Estimates, from a fitted model

Table. ML-estimated average volume per atom [Å³/atom].
La2MoO6Zn = 12.7
Na0.9K0.1SbS2 = 25
HoSSn = 24
CuSc1.94In0.06S4 = 19.6
GeKO5V = 14.4
AgBrS3 = 24
CoFe4Ge2Sm2 = 16.3
Br3C2HgO2 = 24
Ge2Lu = 19.6
As4Bi4OV = 24
Tb2TeO13S2 = 14.3
O9V3Y = 14.1
Cs7Fe4H15 = 18.6
Cl2CsLi (Cmcm, No. 63) = 28
CrLaO10Ti4 (P4/ncc, No. 130) = 11.3
ZnPH8C6ClO3 (C2/c, No. 15) = 11.3
Co2F17K7Ni3 = 14.0
Tl3NdYS6 = 26
HfO8P2Sr = 13.4
C12ClCo3O12Ti = 17.2
AsNbOPr = 18.1
CsCa0.98Tm0.02Cl2.26Br0.74 = 33
Fe2Ru2H6SeO13 = 9.9
AlK2O12Pt4Tm = 12.6